Rough figures, taken from calculations and perturbed at random

[approximate HSE06] low quartz (SiO2), O vacancy beside S at an O site (remark: S_O–v_O(+2) has rearranged away from the named sites; S_O–v_O(+2) may not be converged): fixed-charge binding energy for S_O(0) + v_O(+2) → S_O–v_O(+2) = 0.56 eV
[approximate HSE06] wurtzite AlN, B_Al-V_Al complex (remark: B_Al–v_Al can rearrange into a lower defect): -2/-3 thermodynamic level below the CBM = 2.8 eV
[approximate HSE06] bixbyite Y2O3, Hf atom occupying an Y site paired with a vacancy on the O site: association energy for Hf_Y(0) + v_O(0) → Hf_Y–v_O(0) = 0.17 eV
[approximate HSE06] bixbyite In2O3, vacancy on the In sublattice and one Ga atom in place of a host In atom on neighbouring sites: neutral complex dissociation energy = 0.18 eV